Calculated results with some random noise added

polar orthorhombic HfO2, single Ta atom replacing Hf directly beside Sc substituting for Hf by approximate HSE06 (remark: some electrons of Sc_Hf–Ta_Hf(-5) may be the host's own; Sc_Hf–Ta_Hf(-5) may not be converged; some electrons of Sc_Hf–Ta_Hf(-6) may be the host's own; Sc_Hf–Ta_Hf(-6) may not be converged) → -5/-6 thermodynamic level (from VBM) 5.51 eV
α-quartz SiO2 (space group P3221), C substituting for O paired with the F_i defect at nearest-neighbour distance by approximate HSE06 (remark: C_O–F_i can rearrange into a lower defect) → location of ε(+1/0) above the valence band edge 2.37 eV
rhombohedral LaAlO3 (space group R-3c), substitutional Si on the Al sublattice beside substitutional Mg on the Al sublattice by approximate HSE06 → +1/0 charge-state transition energy above the VBM -0.36 eV
α-Al2O3, single Al vacancy immediately neighbouring Ca at a site normally held by Al by approximate HSE06 (remark: Ca_Al–v_Al(+3) can rearrange into a lower defect; the host may rearrange around Ca_Al–v_Al(+3); Ca_Al–v_Al(+2) can rearrange into a lower defect; the host may rearrange around Ca_Al–v_Al(+2); Ca_Al–v_Al can rearrange into a lower defect) → transition level above valence band (+3/+2) -0.07 eV
3C-SiC, C replacing a Si atom next to a N atom occupying a C site by approximate HSE06 → ε(+1/0) referenced to the valence band edge 2 eV